A fitted model's guesses for real and hypothetical materials:

| Compound | Symmetry | Case | Method | Remark | Result |
|---|---|---|---|---|---|
| HfO16PuTi6 | Fmmm | - | ML-DFT-HSE06 | - | estimated band gap 3.08 eV |
| Ga3Nb5Pd4Si(010) slab | P2/c | - | ML-DFT-r2SCAN | - | specific surface energy 1.96 J m⁻² |
| amorphous Ta37Zr28Ba22Ge13 oxide | - | - | ML-r2SCAN+rVV10 | a learned potential made the glass | density (d) 6.22 g/cm³ |
| O6PdSn2 | P-1 | palladium vacancy (V_Pd) diffusion, ion charge: 2, path: the easiest | ML-r2SCAN on a learned potential's paths | - | migration energy ΔEm 2.72 eV |
| ordered BeHf0.5Zr0.5Te | P-3m1 | - | ML-DFT-r2SCAN | - | ΔHf -0.52 eV/atom |
| ordered Sr4.5Ca1.5Ta12Mn2Cu | R3m | - | ML-DFT-r2SCAN | - | Drude plasma frequency 1.98 eV |
| Pnma Ca3SiO(110) on R-3m SrUO4(01-12) | - | - | ML-r2SCAN+rVV10 | this method failed a lab check | ideal work of separation 1.49 J m⁻² |
| cubic LuPd(111) contact to monoclinic SrGeO3(10-1) | - | - | ML-r2SCAN+rVV10 with HSE06 band edges | this method failed a lab check | Ec − EF at the interface 0.42 eV |
| amorphous GeO2–In2O3–HfO2–SnO2 (37 mol% GeO2, 15.6 mol% In2O3, 26.6 mol% HfO2, 20.8 mol% SnO2) | - | - | ML-r2SCAN+rVV10 | a learned potential made the glass | Young's modulus E 107 GPa |
| Co3Ga8N6O19P3Th3 | P-1 | - | ML-DFT-r2SCAN | - | shear modulus μ 60 GPa |
| Hg in hcp Co at 900 K | - | - | ML-DFT-r2SCAN | - | intergranular segregation free energy -0.62 eV |
| CoMnO6Tl2 | R3 | Tl and Co on each other's sites, charge: 0 | ML-r2SCAN+U | - | E_f (close antisite pair) 0.72 eV |
| In0.75Ga0.25As/In0.75Al0.25As0.75Sb0.25 on InP(001) | - | - | ML-HSE06 + spin-orbit coupling | this method failed a lab check | valence-band edge of In0.75Ga0.25As above that of In0.75Al0.25As0.75Sb0.25 -0.23 eV |
| Na2O2Zn | Cmc2_1 | - | ML-r2SCAN+U | - | clamped-ion dielectric permittivity ε(∞) 3.18 |
| Sb2Te3 | C2/m | Te migration by the interstitial mechanism, path: the easiest | ML-r2SCAN+rVV10 on a learned potential's paths | - | migration energy ΔEm 0.22 eV |
| Ga contact on 3C-SiC(110) | - | - | ML-r2SCAN with HSE06 band edges | this method failed a lab check | Ec − EF at the interface 0.74 eV |